ML estimates for real and hypothetical materials

[ML-r2SCAN] Mn2Sb2TeSe3 in R-3m: sunlight absorbed by an opaque piece = 47.4 %